formula  space group  case  theory  remark  result
Be2Mg2Se2SO  P-1, triclinic  -  ML-r2SCAN+rVV10  -  isotropic average of the lattice thermal conductivity tensor at room temperature without isotopic disorder (phonon Boltzmann equation, r2SCAN meta-GGA) 12 W/m·K
Al$_{0.125}$Ga$_{0.875}$As$_{0.75}$P$_{0.25}$/Al$_{0.625}$Ga$_{0.375}$P, coherently strained to (001)-oriented AlAs$_{0.375}$P$_{0.625}$  -  -  ML-HSE06 + spin-orbit coupling  this method failed a lab check  valence band step from Al$_{0.625}$Ga$_{0.375}$P to Al$_{0.125}$Ga$_{0.875}$As$_{0.75}$P$_{0.25}$ 0.7 eV
Ge$_2$MnSe$_4$  C2/m, No. 12  -  ML-r2SCAN+rVV10  without LO-TO splitting  highest-frequency Γ mode without LO–TO splitting 250 cm⁻¹
Ag$_3$O$_6$SbSr$_2$  C2/m, No. 12  -  ML-r2SCAN meta-GGA  -  r2SCAN electronic dielectric constant 4.2
LuNiCu3  Cmm2  -  ML-r2SCAN meta-GGA  -  plasma frequency ω$_p$ 4.3 eV
(1 1 0)-oriented ordered In$_2$Se$_{2.5}$S$_{0.5}$ surface  I-4m2, No. 119  from the bulk band edges  ML-HSE06 hybrid DFT  -  ionization energy 6.4 eV
Lu$_5$Pd$_4$Si$_6$  P6$_3$/m, No. 176  -  ML-r2SCAN meta-GGA  -  plasma frequency ω$_p$ 2.3 eV
glassy Pb$_{0.84}$Ge$_{0.16}$O$_x$  -  -  ML-r2SCAN meta-GGA  a learned potential made the glass  static dielectric constant 18
(1 1 2)-oriented Cu$_4$HgMg$_4$ surface  P4/nmm, No. 129  -  ML-RPBE  -  E$_{ad}$ of H using RPBE -0.2 eV
Al$_2$CaTe$_4$  I-4, No. 82  -  ML-r2SCAN+rVV10  -  predicted band gap 2.6 eV
glassy Si$_{0.55}$Ta$_{0.31}$La$_{0.07}$Ti$_{0.07}$O$_x$  -  -  ML-r2SCAN meta-GGA  a learned potential made the glass  predicted bandgap energy with band tails included 3.7 eV
O$_7$Pt$_3$Zn  Pnma, No. 62  temperature: 300  ML-r2SCAN meta-GGA  -  isotropic average of the lattice thermal conductivity tensor at room temperature without isotopic disorder (phonon Boltzmann equation, r2SCAN meta-GGA) 33 W/m·K